## tetragonal SrOs2Si2 [I4/mmm, No. 139]
ML-DFT-r2SCAN results
ΔE_f: -0.49 eV/atom

## triclinic Zr2ScTa3B3C [P1, No. 1], (111)-oriented surface
ML-DFT-r2SCAN results
work function: 3.85 eV